# Properties predicted by machine learning for known or invented materials (not first-principles results)

Q: What does ML-r²SCAN give for Ir2S3 in Pbcn (at 300 K)?
A: The percentage of lattice thermal conductivity from wave-like tunnelling is 0.5.

Q: What does ML-r²SCAN give for InNaK2P2 in Ibam (at T = 300 K)?
A: The percentage of lattice thermal conductivity from wave-like tunnelling is 7.1.

Q: What does ML-r²SCAN+U give for MoSn7O16 in C2 (at T = 300 K)?
A: The percentage of lattice thermal conductivity from wave-like tunnelling is 3.2.

Q: What does ML-r²SCAN give for BaTa2O6 in Pnma (at 300 K)?
A: The percentage of lattice thermal conductivity from wave-like tunnelling is 13.4.